Machine-learning estimates, not calculations

BaMg2Sb2(0001) (P-3m1)/HfO2(111) (Fm-3m) stack by estimated r²SCAN+rVV10 => work of separation 0.8 J m⁻²
Dy(0001) (P6_3/mmc)/BaAg2(112) (Imma) stack by estimated r²SCAN+rVV10 => work of separation 1.8 J m⁻²
Fm-3m TiN(100) on P6/mmm YGa2(11-20) by estimated r²SCAN+rVV10 => work of separation 1.4 J m⁻²
P-62m Pt2Ge(10-11) on Pm-3m TmIn3(110) by estimated r²SCAN+rVV10 => work of separation 3.1 J m⁻²
VIr3(111) (Pm-3m)/Ba3P2O8(0001) (R-3m) stack by estimated r²SCAN+rVV10 (remark: this method failed a lab check: work of separation) => work of separation 0.7 J m⁻²
Pm-3m SrTiO3(110) on Pnma LaRhO3(001) by estimated r²SCAN+rVV10 => work of separation 3 J m⁻²
Th(100) (Fm-3m)/Cs2TeCl6(110) (Fm-3m) stack by estimated r²SCAN+rVV10 (remark: this method failed a lab check: work of separation) => work of separation 2.4 J m⁻²
In(101) on a TaN-terminated ε-TaN-structured TaN(11−21) substrate by estimated r²SCAN+rVV10 (remark: this method has passed no lab check, and failed one on pairs that react) => work of separation 1.8 J m⁻²
Pt(111) on a ZrC(110) substrate by estimated r²SCAN+rVV10 (remark: this method has passed no lab check, and failed one on pairs that react) => work of separation 4.9 J m⁻²
RuAl(110) (Pm-3m)/CrBr3(0001) (R-3) stack by estimated r²SCAN+rVV10 (remark: this method failed a lab check: work of separation) => work of separation 0.5 J m⁻²
ZrSi2(021) (Cmcm)/NdCd(110) (Pm-3m) stack by estimated r²SCAN+rVV10 => work of separation 2.3 J m⁻²
HoS(100) (Fm-3m)/CoPt(001) (P4/mmm) stack by estimated r²SCAN+rVV10 => work of separation 2.9 J m⁻²
W(110) (Im-3m)/MoO2(101) (P4_2/mnm) stack by estimated r²SCAN+rVV10 => work of separation 3.4 J m⁻²
Si(110) (Fd-3m)/BaTiO3(010) (Amm2) stack by estimated r²SCAN+rVV10 => work of separation 1.7 J m⁻²
Rh(100) (Fm-3m)/Cu3Al(001) (Pmmn) stack by estimated r²SCAN+rVV10 => work of separation 4.2 J m⁻²
La(111) on C(111) (diamond structure) by estimated r²SCAN+rVV10 (remark: this method failed its lab check) => work of separation 1.8 J m⁻²
TiAlN2(110) (P4/mmm) [rock salt (100)]/Ba2Nb5O9(001) (P4/mmm) stack by estimated r²SCAN+rVV10 => work of separation 2.9 J m⁻²
Pnma NiSi(011) on Fd-3m C(100) by estimated r²SCAN+rVV10 (remark: this method failed a lab check: work of separation) => work of separation 3.3 J m⁻²
PtCoO2(01-12) (R-3m)/Pt3Ge(211) (I4/mcm) stack by estimated r²SCAN+rVV10 => work of separation 2.1 J m⁻²
Ca(111) on a K-terminated KMgF3(001) substrate by estimated r²SCAN+rVV10 (remark: this method failed a lab check: a work of adhesion's change between two substrates) => work of separation 0.2 J m⁻²
Pm(0001) (P6_3/mmc)/Ni2B(211) (I4/mcm) stack by estimated r²SCAN+rVV10 => work of separation 3.7 J m⁻²
ZrMo2(100) (Fd-3m)/Ba3GeO(010) (Pnma) stack by estimated r²SCAN+rVV10 (remark: this method failed a lab check: work of separation) => work of separation 1.8 J m⁻²
Cu(001) on a B-terminated ReB2(0001) substrate by estimated r²SCAN+rVV10 (remark: this method has passed no lab check, and failed one on pairs that react) => work of separation 2.9 J m⁻²
RuAl(110) (Pm-3m)/MgCu2(100) (Fd-3m) stack by estimated r²SCAN+rVV10 => work of separation 3.2 J m⁻²